Rough figures, taken from calculations and perturbed at random

Formula & Symmetry & System & Functional & Result \\
\hline
4H-SiC & - & nearest-neighbor pair of a scandium atom occupying a silicon site and a Ga_Si substitution & approximate HSE06 & binding energy (positive if they attract) (Ga_Si(-1) + Sc_Si(-1) → Ga_Si–Sc_Si(-2)) -0.16 eV \\
monoclinic ZrO2 & P21/c & nearest-neighbour configuration of substitutional Cl on the O site and the Ta-on-Zr substitution & approximate HSE06 & stabilization energy of the pair in Cl_O(+1) + Ta_Zr(0) → Cl_O–Ta_Zr(+1) 0.31 eV \\